Approximate values from a learned model for materials that may not exist.

We ran ML-r2SCAN on Sc3Pt2Au3 intermetallic in No. 189 and found that its bulk modulus is 131 GPa.
When a (0001) slab of CaSeO3 in No. 148 is calculated with ML-r2SCAN, the ionization energy is 5.66 eV.
We ran ML-r2SCAN on melt-quenched amorphous germanium-arsenic-sulfur (5 at.% Ge, 17 at.% As and 78 at.% S) (remark: a learned potential made the glass) and found that its static dielectric constant is 6.17.
We ran ML-r2SCAN with HSE06 band edges on the point defect H_i in ordered Sn0.875Si0.125O2 in No. 71 (remark: further charges may be stable) and found that its transition level above valence band (+1/0) is 2.96 eV.
We ran ML-r2SCAN+rVV10 on melt-quenched amorphous Si-B-Mg-O (cation ratio Si:B:Mg = 60:33:7) (remark: a learned potential made the glass) and found that its density is 2.14 g/cm³.
When Al0.5625Ga0.4375Sb/Al0.9375Ga0.0625Sb on In0.25Al0.75Sb(001) is calculated with ML-HSE06 with spin–orbit coupling (remark: this method failed a lab check), the electron barrier from the first layer into the second is 0.12 eV.
When the IrTe2–monolayer PdS2 interface is calculated with ML-r2SCAN+rVV10 with HSE06 band edges (remark: this method failed a lab check), the electron barrier is 0.95 eV.
We ran ML-r2SCAN on the a-SiO2/a-HfO2 interface with Tb–Ac oxide interlayer (cation ratio 75:25) (remark: a learned potential made the glass; this method failed a lab check; the HfO2 is largely crystalline) and found that its threshold shift is -0.466 V.